Rough figures, taken from calculations and perturbed at random.

Question: For the zinc-nitrogen pair (ZnIn–NO) in cubic indium oxide (remark: at or just beyond a band edge in HSE06), what is the transition level above valence band (-1/-2) in approximate hybrid DFT (HSE06)? Answer: about 2.64 eV.
Applied to S on N's site next to S on N's site in wurtzite AlN (P63mc), approximate DFT (r2SCAN) gives the transition level above valence band (0/-1) as about 4.92 eV.
Evaluating the transition level above valence band (+1/0) for the titanium-lanthanum pair (TiHf–LaHf) in monoclinic ordered Hf$_{0.5}$Zr$_{0.5}$O$_{2}$ (Pc, an ordered alloy) (remark: the host may rearrange around La_Hf–Ti_Hf(+1)) with approximate DFT (r2SCAN) gives 0.20 eV.
At the approximate DFT (r2SCAN) level, the transition level above valence band (-2/-3) for Be on Ga's site next to Li on Ga's site in wurtzite GaN (P63mc) is 1.5 eV.
System: the boron-boron pair (BSi–BC) in 4H-silicon carbide; functional: approximate DFT (r2SCAN); transition level above valence band (0/-1): about 0.91 eV.
Approximate DFT (r2SCAN) transition level above valence band (-1/-2) for the nitrogen-hafnium pair (NO–HfAl) in theta-alumina: 5.4 eV.
Evaluating the transition level above valence band (-3/-4) for the yttrium-tantalum pair (YHf–TaHf) in ferroelectric orthorhombic hafnium oxide (remark: some electrons of Ta_Hf–Y_Hf(-3) may be the host's own; some electrons of Ta_Hf–Y_Hf(-4) may be the host's own) with approximate PBE0 gives about 5.99 eV.
Result for indium-site calcium (CaIn) in c-indium oxide (remark: the host may rearrange around Ca_In(+1)), approximate PBE0 level, transition level above valence band (+1/0): about 0.3 eV.
Using approximate hybrid DFT (HSE06), we find that the transition level above valence band (-1/-3) for the hydrogen-vacancy pair (H$_\text{i}$–V$_\text{Sb}$) in gallium antimonide (remark: v_Sb–H_i(-1) can rearrange into a lower defect; v_Sb–H_i(-3) can rearrange into a lower defect; v_Sb–H_i can rearrange into a lower defect; at or just beyond a band edge in HSE06) is 0.5 eV.
For the vacancy-aluminum pair (VO–AlLa) in hexagonal lanthanum oxide (P$\bar{3}$m1), the approximate hybrid DFT (HSE06) transition level above valence band (0/-1) is 4.88 eV.
Approximate hybrid DFT (HSE06) transition level above valence band (+2/+1) for F on O's site next to Zr on Al's site in α-Al2O3 (R-3c): 5.0 eV.
Approximate hybrid DFT (HSE06) predicts the transition level above valence band (+2/+1) for the vacancy-gallium pair (VAl–GaAl) in corundum (alumina) (remark: Ga_Al–v_Al(+2) can rearrange into a lower defect; Ga_Al–v_Al(+1) can rearrange into a lower defect; Ga_Al–v_Al can rearrange into a lower defect) to be 0.72 eV.
Going by approximate DFT (r2SCAN), the transition level above valence band (+2/+1) for the zirconium-lanthanum pair (ZrAl–LaAl) in α-alumina should be about -0.20 eV.
For the transition level above valence band (+2/0) of the hydrogen-fluorine pair (H$_\text{i}$–F$_\text{O}$) in α-quartz silica (P3$_{2}$21), approximate PBE0 yields about 3.60 eV.
